Crystal & Space group & Case & Theory & Lattice thermal diffusivity αL [mm²/s] \\
\hline
zinc indium tin oxide ZnIn2SnO6 & R3 & at 300 kelvin & ML-r²SCAN & 2.64 \\
Na2ZrGe2O7 & P-1 & at 300 kelvin & ML-r²SCAN & 0.75 \\
Ag2AlBSe4 & I-4 & at 300 kelvin & ML-r²SCAN & 0.41 \\
Ag6NbVS8 & P-4m2 & at 300 K & ML-r2SCAN+rVV10 & 1.01 \\
cesium dysprosium oxide CsDyO2 & R-3m & at 300 kelvin & ML-r²SCAN & 3.48 \\
Sr2BeSbN & P21/m & at 300 kelvin & ML-r2SCAN+rVV10 & 2.78 \\
CdSb2S4 & C2/m & at 300 kelvin & ML-r2SCAN+rVV10 & 1.18 \\
Sr9Y8Mg6V6O42 & P21/c & at 300 kelvin & ML-r²SCAN & 1.02 \\
RbNa7Li28Ag4O20 & P1 & at 300 kelvin & ML-r²SCAN & 0.63 \\
barium gallium selenide BaGa4Se7 & Pmn21 & at 300 kelvin & ML-r²SCAN & 0.44 \\
BiSb3O9 & P-3c1 & at 300 kelvin & ML-r²SCAN & 2.97 \\
NaGeNbO5 & P21/c & at 300 kelvin & ML-r²SCAN & 1.01 \\